Output of a DFT surrogate.

Q: What does ML-r2SCAN give for triclinic CsKBeH₄ (P1̄, No. 2)?
A: The me* is 0.86 m_0.